Machine-learning estimates, not calculations

c-In2O3, nearest-neighbour configuration of the Si-on-In substitution and an extra N atom between lattice sites; estimated HSE06; binding energy for Si_In(+1) + N_i(+1) → Si_In–N_i(+2) 0.85 eV
4H-SiC, V_Si-Cr_i pair; ML-estimated HSE06; binding energy of the complex formed via v_Si(-2) + Cr_i(+1) → v_Si–Cr_i(-1) 4.74 eV
wurtzite AlN (P63mc), C_N-Te_N pair; ML-predicted HSE06; pair binding energy at total charge +3 1.18 eV
α-quartz SiO2, nearest-neighbour configuration of N at an interstitial site and the Ge-on-Si substitution; surrogate HSE06; energy gain upon Ge_Si(0) + N_i(0) → Ge_Si–N_i(0) 0.12 eV
monoclinic HfO2, nearest-neighbour pair of Ti substituting for Hf and substitutional I on the O site; ML-estimated HSE06; neutral complex dissociation energy 2.66 eV
silicon, carbon interstitial beside an Ag_Si substitution; estimated HSE06; binding energy (positive if they attract) (Fermi level at mid-gap) 1.44 eV
HfZrO4 (Pc), 1NN complex of substitutional La on the Hf site with one Sb atom in place of a host Hf atom, an ordered alloy; ML-HSE06 (remark: shallow levels aren't counted); transition level above valence band (+2/+1) 0.47 eV
ZrO2, Re interstitial [+5], monoclinic; ML-estimated r2SCAN; migration energy 2.43 eV
crystalline InGaZnO4, with Ga and Zn ordered in rows, Li on Zn's site next to Si on In's site; ML-predicted HSE06; binding energy (positive if they attract) (Fermi level at mid-gap) 0.46 eV
wurtzite GaN, nearest-neighbour pair of a single Mn interstitial and substitutional Zn on the Ga site; ML-HSE06; binding energy of the neutral pair 2.99 eV
CoSi2 (Fm-3m), Pd on the Si site paired with a Si vacancy, fluorite-type; ML-r2SCAN; migration barrier 1.79 eV
Al2O3 (C2/m), +2 state of Ag interstitial, θ-phase; estimated r2SCAN; kinetic barrier to long-range diffusion 0.46 eV